- non-crystalline Si0.62Zr0.21Sr0.17O1.83: ML-r²SCAN with HSE06's shift (remark: a learned potential made the glass; this method failed a lab check) estimated Tauc gap 5.90 eV
- amorphous Si79Hf15B6 oxynitride with 60% N: ML-r²SCAN with HSE06's shift (remark: a learned potential made the glass; this method failed a lab check) estimated Tauc gap 4.04 eV
- amorphous Au95Si5 oxide: ML-r²SCAN with HSE06's shift (remark: a learned potential made the glass; this method failed a lab check) estimated Tauc gap 3.00 eV
- amorphous Al80K20 oxide: ML-r²SCAN with HSE06's shift (remark: a learned potential made the glass; this method failed a lab check) estimated Tauc gap 5.25 eV
- non-crystalline Ge0.06As0.57Te0.37: ML-r²SCAN with HSE06's shift (remark: a learned potential made the glass; this method failed a lab check) estimated Tauc gap 0.68 eV
- amorphous Hf75Ta15Ti10 oxide: ML-r²SCAN with HSE06's shift (remark: a learned potential made the glass; this method failed a lab check) estimated Tauc gap 4.48 eV
- non-crystalline Nb0.88Pb0.12O2.32: ML-r²SCAN with HSE06's shift (remark: a learned potential made the glass; this method failed a lab check) estimated Tauc gap 4.05 eV
- non-crystalline Ge0.59Te0.31Se0.1: ML-r²SCAN with HSE06's shift (remark: a learned potential made the glass; this method failed a lab check) estimated Tauc gap 0.37 eV